Estimates from a network trained on simulations for known or invented materials (not simulated directly):

With ML-r²SCAN+rVV10 with HSE06 band edges, we obtain for the Be(0001)/rhombohedral trifluoride-type AlF₃(01−12) interface a Schottky barrier to the conduction band of 2.52 eV.
Calculations on the Os(0001)/olivine-type BeAl₂O₄(101) interface with ML-r²SCAN+rVV10 with HSE06 band edges yield a Schottky barrier to the conduction band of 4.80 eV.
Calculations on the Ag(001)/ilmenite-type ZnTiO₃(0001) interface with ML-r²SCAN+rVV10 with HSE06 band edges yield a Schottky barrier to the conduction band of 2.00 eV.
With ML-r²SCAN+rVV10 with HSE06 band edges, we obtain for the Pt₃Sn(111)/Sr-ended orthorhombic perovskite-type SrZrO₃(010) interface a Schottky barrier to the conduction band of 2.41 eV.
Calculations on Cd(0001) on YTaO4(010) (M′-fergusonite structure) with ML-r²SCAN+rVV10 with HSE06 band edges yield a Schottky barrier to the conduction band of 0.96 eV.
Calculations on Rh(001) on B2O3(01−11) (trigonal boria structure) with ML-r²SCAN+rVV10 with HSE06 band edges yield a Schottky barrier to the conduction band of 3.62 eV.
With ML-r²SCAN+rVV10 with HSE06 band edges, we obtain for the Ru(0001)/BN(110) (zinc blende type) interface a Schottky barrier to the conduction band of 3.23 eV.
Calculations on the K(110)/fluorite-type BaF₂(111) interface with ML-r²SCAN+rVV10 with HSE06 band edges yield a Schottky barrier to the conduction band of 1.37 eV.
Calculations on the Sn(100)/GeO₂(0001) (quartz type) interface with ML-r²SCAN+rVV10 with HSE06 band edges yield a Schottky barrier to the conduction band of 0.28 eV.
Calculations on the Au(111)/rutile-type MgF₂(100) interface with ML-r²SCAN+rVV10 with HSE06 band edges yield a Schottky barrier to the conduction band of 3.25 eV.
With ML-r²SCAN+rVV10 with HSE06 band edges, we obtain for CuAu(101) on Zr-ended SrZrO3(101) (orthorhombic perovskite structure) a Schottky barrier to the conduction band of 2.29 eV.
With ML-r²SCAN+rVV10 with HSE06 band edges, we obtain for the Zn(0001)/orthorhombic perovskite-type LaInO₃(100) interface a Schottky barrier to the conduction band of 1.27 eV.
With ML-r²SCAN+rVV10 with HSE06 band edges, we obtain for Bi(0001) on LiYF4(101) (scheelite structure) a Schottky barrier to the conduction band of 4.20 eV.
With ML-r²SCAN+rVV10 with HSE06 band edges, we obtain for the Tl(0001)/Al₂O₃(100) (β-gallia type) interface a Schottky barrier to the conduction band of 2.12 eV.
Calculations on NiAl(110) on YOF(0001) (rhombohedral oxyfluoride structure) with ML-r²SCAN+rVV10 with HSE06 band edges yield a Schottky barrier to the conduction band of 2.77 eV.
Calculations on Pb(001) on ZnF2(110) (rutile structure) with ML-r²SCAN+rVV10 with HSE06 band edges yield a Schottky barrier to the conduction band of 0.67 eV.
Calculations on the CuAu(101)/B-type pentoxide-type Nb₂O₅(111) interface with ML-r²SCAN+rVV10 with HSE06 band edges yield a Schottky barrier to the conduction band of 0.66 eV.
With ML-r²SCAN+rVV10 with HSE06 band edges, we obtain for the TiN(001)/rock salt-type CaO(110) interface a Schottky barrier to the conduction band of 1.40 eV.
With ML-r²SCAN+rVV10 with HSE06 band edges, we obtain for In(101) on LaOBr(001) (matlockite structure) a Schottky barrier to the conduction band of 1.23 eV.
Calculations on the Fe(110)/C(111) (diamond type) interface with ML-r²SCAN+rVV10 with HSE06 band edges yield a Schottky barrier to the conduction band of 3.90 eV.
With ML-r²SCAN+rVV10 with HSE06 band edges, we obtain for the TiAl(101)/orthorhombic perovskite-type CaTiO₃(100) interface a Schottky barrier to the conduction band of -0.02 eV.
Calculations on the W(110)/monoclinic tungsten trioxide-type WO₃(−101) interface with ML-r²SCAN+rVV10 with HSE06 band edges yield a Schottky barrier to the conduction band of -0.09 eV.
Calculations on the NiAl(110)/litharge-type SnO(001) interface with ML-r²SCAN+rVV10 with HSE06 band edges yield a Schottky barrier to the conduction band of -0.28 eV.
Calculations on the TiAl(101)/zircon-type YVO₄(100) interface with ML-r²SCAN+rVV10 with HSE06 band edges yield a Schottky barrier to the conduction band of 0.28 eV.
With ML-r²SCAN+rVV10 with HSE06 band edges, we obtain for the CuAu(101)/A-type sesquioxide-type La₂O₃(0001) interface a Schottky barrier to the conduction band of 2.65 eV.
Calculations on the Hf(0001)/B-type pentoxide-type Ta₂O₅(111) interface with ML-r²SCAN+rVV10 with HSE06 band edges yield a Schottky barrier to the conduction band of 0.55 eV.
With ML-r²SCAN+rVV10 with HSE06 band edges, we obtain for the Ru(0001)/lithium niobate-type LiTaO₃(11−20) interface a Schottky barrier to the conduction band of 1.68 eV.
With ML-r²SCAN+rVV10 with HSE06 band edges, we obtain for the La(001)/rhombohedral perovskite-type LaAlO₃(10−10) interface a Schottky barrier to the conduction band of 0.95 eV.
With ML-r²SCAN+rVV10 with HSE06 band edges, we obtain for the Ir(111)/zinc blende-type BP(110) interface a Schottky barrier to the conduction band of 1.44 eV.
With ML-r²SCAN+rVV10 with HSE06 band edges, we obtain for Al(001) on LaAlO3(10−10) (rhombohedral perovskite structure) a Schottky barrier to the conduction band of 1.31 eV.
With ML-r²SCAN+rVV10 with HSE06 band edges, we obtain for the Co(0001)/fluorite-type ThO₂(111) interface a Schottky barrier to the conduction band of 2.36 eV.
With ML-r²SCAN+rVV10 with HSE06 band edges, we obtain for the Sn(100)/X2 oxyorthosilicate-type Y₂SiO₅(−111) interface a Schottky barrier to the conduction band of 2.92 eV.